ML estimates for materials that may not exist

ML-r2SCAN+rVV10 predicts that a bcc Li(110)/cubic LaMg(110) junction has a junction contact potential of -0.15 eV.
ML-r2SCAN+rVV10 predicts that a cubic Nb<sub>3</sub>Al<sub>2</sub>C(110)/cubic ZrC(100) junction has a junction contact potential of -0.05 eV.
ML-r2SCAN+rVV10 predicts that a cubic NdSe(100)/cubic HfB<sub>12</sub>(110) junction, coincidence cell 3 has a junction contact potential of -2.50 eV.
ML-r2SCAN+rVV10 gives P42/mnm MoO2(001) on R-3m LiPb(10-11) a junction contact potential of 1.18 eV.
ML-r2SCAN+rVV10 predicts that a tetragonal Hf<sub>3</sub>Te<sub>2</sub>(001)/tetragonal CuAl<sub>2</sub>(110) junction has a junction contact potential of -0.37 eV.
ML-r2SCAN+rVV10 predicts that P63/mmc Ti2InN(0001) on P63/mmc Co(0001) has a junction contact potential of -0.26 eV.
ML-r2SCAN+rVV10 gives Pm-3m RuAl(110) on Fm-3m Cu(100) a junction contact potential of 0.21 eV.
ML-r2SCAN+rVV10 predicts that Pm-3m YMg(100) on I41md TaP(101) has a junction contact potential of -1.99 eV.
ML-r2SCAN+rVV10 gives an orthorhombic W<sub>2</sub>C(010)/antifluorite Rh<sub>2</sub>P(110) junction a junction contact potential of -0.21 eV.
ML-r2SCAN+rVV10 predicts that a fcc Ag(111)/hexagonal NbN(10-10) junction has a junction contact potential of -1.12 eV.
ML-r2SCAN+rVV10 gives a hexagonal La(0001)/tetragonal Mo<sub>2</sub>B(001) junction a junction contact potential of -1.73 eV.
ML-r2SCAN+rVV10 predicts that a hexagonal Ru(0001)/cubic ZrB<sub>12</sub>(111) junction, coincidence cell 3 has a junction contact potential of -0.89 eV.